| Crystal | Symmetry | Theory | Predicted bandgap energy [eV] |
|---|---|---|---|
| C8H24Cl6P2Re | Fm-3m | ML-HSE06 | 3.21 |
| CrInNiBr5 | C2/m | ML-HSE06 | 2.00 |
| Sc2K8O7 | P2_1/c | ML-HSE06 | 3.70 |
| calcium dialuminate (CaAl4O7) | Cmcm | ML-DD-r2SCANH | 8.13 |
| Ga6LaLi5Te4Se7 | Pm | ML-HSE06 | 1.78 |
| LuH2Br | R-3m | ML-DD-r2SCANH with spin-orbit coupling | 2.77 |
| VRb3Na3Br8 | Cc | ML-HSE06 | 3.84 |
| V2CuTe2O10 | P-1 | ML-HSE06 | 3.08 |